Estimates, from a fitted model

# ML-estimated phonon thermal conductivity [W/(m K)]; ML-estimated point of fusion [kelvins]; ML-estimated indentation hardness [GPa]
Cs12KLaMn2Se10 = 0.478 1056 0.82
Ag5KSe3 = 0.265 1079 0.56
Ti0.2GeSb0.8Ru2 = 2.89 1632 8.1
AsOPd = 4.32 1147 6.9
Sb2.32As1.68 = 2.91 840 1.19
Yb0.94Fe3.96Ni0.04Sb12.07 = 1.24 1142 4.18
Ag2Ga2Te3Se = 0.88 1023 1.89
Ni45Co5Mn33.91In16.09 = 5.2 1317 3.86
In3Os = 2.37 1273 4.26
As10BeCa6Ge4 = 1.50 1292 4.72
LuGa8Fe4 = 3.62 1248 6.4
HoIr3 = 5.8 2285 6.3
Nb0.86Co0.99Mn0.01Sb = 4.52 1663 7.0
Cu3P7Si = 5.6 1186 8.7
Ca0.98Co0.6Fe3.4Sb12.08 = 1.53 1081 4.29
ScSnTe3 = 1.37 1177 1.58
Au3Ge7Sn = 1.70 713 3.53
As3Ni4Si = 4.16 1242 6.4
CuIn0.5Al0.5S2 = 4.87 1434 3.36
CuOSn = 2.57 962 3.69
La4Sb2Si = 1.74 1837 3.40
Bi2FeTe = 1.33 819 1.22
Cs2P2Sn = 1.07 930 1.79
Eu5Ge2As6 = 1.41 1454 3.86